Machine-learning estimates, not calculations

| Formula | Space group | Case | Method | Remark | Result |
|---|---|---|---|---|---|
| sphalerite-type CdTe | - | interstitial Li next to interstitial Na | ML-predicted HSE06 | - | pair binding energy (Li_i(+1) + Na_i(+1) → Li_i–Na_i(+2)) -0.28 eV |
| w-AlN | - | La substituting for Al with the Ba_Al substitutional defect as its nearest neighbour | surrogate HSE06 | shallow levels aren't counted | +2/+1 thermodynamic level (from VBM) 0.3 eV |
| 4H-SiC | - | Bi on Si's site next to N on C's site | estimated HSE06 | - | pair binding energy (Bi_Si(+1) + N_C(+1) → Bi_Si–N_C(+2)) -0.47 eV |
| bixbyite Y2O3 | - | S(O) diffusing via V(O) [0] | estimated r2SCAN | - | kinetic barrier to long-range diffusion 2.89 eV |
| BeO | P63mc | W hopping via vacancies, wurtzite, on Be's site, paired with a vacancy of Be, charge 0 | ML-estimated r2SCAN | - | kinetic barrier to long-range diffusion 2.68 eV |
| C | Fd-3m | B substituting for C adjacent to the Pt-on-C substitution | estimated HSE06 | - | energy released by the reaction B_C(-1) + Pt_C(-2) → B_C–Pt_C(-3) -1.55 eV |
| ZnSe | F-43m | -2 state of the Zr_Zn–V_Zn complex, zinc-blende | ML-predicted r2SCAN | - | migration barrier 1.66 eV |
| zinc-blende GaP | - | N on the P site paired with a P vacancy with charge +1 | estimated r2SCAN | - | migration barrier 2.78 eV |
| alpha-Al2O3 | R-3c | complex of a single Sr atom replacing Al and a single Mn interstitial at nearest-neighbour separation | ML-predicted HSE06 | shallow levels aren't counted | transition level above valence band (+1/0) 3.96 eV |
| zinc-blende SiGe | - | pair made of Ga substituting for Si and vanadium substituting for Si, an ordered alloy | ML-predicted HSE | shallow levels aren't counted | transition level above valence band (-1/-2) 0.96 eV |
| wurtzite GaN | - | substitutional Te on the N site and the Cd-on-Ga substitution side by side | ML-HSE06 | shallow levels aren't counted | ε(+3/+2) referenced to the valence band edge 0.07 eV |
| Ti | P63/mmc | I_Ti–V_Ti pair, hcp | ML-estimated r2SCAN | - | migration barrier 0.85 eV |
| rhombohedral LaAlO3 | - | Sc_La-Zr_Al pair | ML-predicted HSE06 | - | complex binding energy, Sc_La(+1) + Zr_Al(+1) → Sc_La–Zr_Al(+2) 0.08 eV |
| 2H-MoS2 | P63/mmc | substitutional Si on the Mo site next to an interstitial Fe atom | ML-predicted HSE06 | shallow levels aren't counted | CBM-referenced depth of ε(+1/0) 1.39 eV |
| rutile TiO2 | - | Mn(i) in the +3 charge state | estimated r2SCAN | - | migration barrier 1.08 eV |
| Ga2O3 | - | N atom at an interstitial site carrying total charge -3, β-phase | ML-r2SCAN | - | migration barrier 1.52 eV |
| β-Si3N4 | - | Ga in place of one Si atom beside a B_Si substitution | estimated HSE06 | shallow levels aren't counted | ε(-1/-2) referenced to the valence band edge 1.65 eV |
| polar orthorhombic HfO2 | - | La replacing a Hf atom beside substitutional Ba on the Hf sublattice | surrogate HSE06 | - | binding energy (Fermi level at the host's own trapped hole's level) -0.05 eV |
| 2H-WSe2 | P63/mmc | nearest-neighbour pair of Mg occupying one W site and an interstitial F atom | ML-predicted HSE06 | - | binding energy for all-neutral constituents 0.93 eV |
| Si | Fd-3m | migration of interstitial barium, diamond-cubic, charge +2 | surrogate HSE06 | - | migration barrier 1.28 eV |
| tetragonal ZrO2 | - | interstitial Cu atom in charge state 0 | ML-predicted HSE06 | - | migration barrier 1.38 eV |
| wurtzite ZnO | P63mc | complex of Sb in place of one Zn atom and Sb in place of one Zn atom | ML-estimated HSE06 | shallow levels aren't counted | transition level above valence band (+5/+4) 0.53 eV |
| InGaAs2 | P-4m2 | migration of interstitial Ba, ordered zinc-blende, charge +2 | estimated r2SCAN | - | migration enthalpy 1.09 eV |
| zinc-blende AlAs | - | O occupying one As site next to the F-on-As substitution | ML-estimated HSE06 | - | binding energy (positive if they attract) (between neutral defects) 0.9 eV |
| bixbyite In2O3 | - | As substituting for O immediately neighbouring an interstitial N atom | surrogate HSE06 | shallow levels aren't counted | transition level above valence band (+6/+4) 0.1 eV |
| tetragonal SrTiO3 | - | Ge-on-Ti substitution paired with an extra F atom between lattice sites at nearest-neighbour distance | ML-predicted HSE06 | - | binding energy (positive if they attract) (Ge_Ti(0) + F_i(+1) → Ge_Ti–F_i(+1)) 0 eV |
| La2O3 | - | Bi interstitial, q = +1, hexagonal | estimated HSE06 | - | rate-limiting migration barrier 0.94 eV |
| ZrSiO4 | I41/amd | beryllium replacing a silicon atom paired with a Fe_Si substitution | surrogate HSE06 | - | pair binding energy at total charge -3 -0.51 eV |
| α-quartz SiO2 | - | Fe_Si-V_Si pair | surrogate HSE06 | - | binding energy, neutral complex from neutral partners 1.69 eV |
| fluorite-type CoSi2 | - | Ni_Si with a neighbouring V_Si | ML-r2SCAN | - | kinetic barrier to long-range diffusion 1.76 eV |
| SnO | - | Cu(i) in the +2 charge state, tetragonal | ML-r2SCAN | - | kinetic barrier to long-range diffusion 0.66 eV |
| orthorhombic Si2N2O | - | nearest-neighbor pair of a Cl_i interstitial and substitutional carbon on the nitrogen sublattice | ML-estimated HSE06 | - | neutral-state association energy 1.82 eV |